## BaMgCo2Hg2O3 in P4/mmm
ML-r²SCAN+rVV10 results
ρ0λ along the best axis: 29 ×10⁻¹⁶ Ω m²

## AlC2Hf4P in Cmmm, no. 65
ML-DFT (r2SCAN) results
ρ0λ along the best axis: 16 ×10⁻¹⁶ Ω m²